Machine-learning estimates, not calculations

At the ML-estimated DFT-HSE06 level, the complex formed by a Ta atom occupying a Hf lattice site and a Te atom occupying an O lattice site in monoclinic hafnium oxide (remark: shallow levels aren't counted) shows a transition level above valence band (+5/+3) of 1.08 eV.